Rough figures, taken from calculations and perturbed at random

| formula | symmetry | case | method | remark | result |
|---|---|---|---|---|---|
| monoclinic gallium(III) oxide | - | N dopant on an O site neighboring a N dopant on an O site | approximate hybrid DFT (HSE06) | - | (0/+2) CTL above the VBM 2.1 eV |
| alpha-aluminum oxide | - | interstitial Cu neighboring a N dopant on an O site | approximate hybrid DFT (HSE06) | - | (+1/+2) CTL above the VBM 1.08 eV |
| baddeleyite-type hafnia | - | O-site vacancy neighboring a Sr dopant on a Hf site | approximate hybrid DFT (HSE06) | - | (-2/-1) CTL above the VBM 4.91 eV |
| hexagonal lanthana | - | C dopant on a La site | approximate hybrid DFT (HSE06) | C_La can rearrange into a lower defect; the host may rearrange around C_La(+3) | (+3/+4) CTL above the VBM -0.05 eV |
| cubic yttria | Ia-3, cubic | Hf dopant on an Y site neighboring a Hf dopant on an Y site | approximate hybrid DFT (HSE06) | - | (+1/+2) CTL above the VBM 5.08 eV |
| C | Fd-3m | Mg on C's site next to P on C's site | approximate hybrid DFT (HSE06) | - | (-1/0) CTL above the VBM 2.99 eV |
| monoclinic ZrO2 | P21/c | Mg on Zr's site next to Ti on Zr's site | approximate hybrid DFT (HSE06) | - | (-2/0) CTL above the VBM 1.5 eV |
| zinc blende gallium arsenide | - | Zn dopant on a Ga site neighboring a Cu dopant on a Ga site | approximate hybrid DFT (HSE06) | - | (-1/0) CTL above the VBM 0.53 eV |